{"formula": "Mg2CoO2(BO3)", "sg": "Pbam", "xc": "ML-r²SCAN+U", "shear modulus μ [GPa]": 112}